## Ag4SSe5Sn3 in #1
ML-r2SCAN shifted to the HSE06 gap results
efficiency of an ideal solar cell 0.5 μm thick by direct absorption: 23 %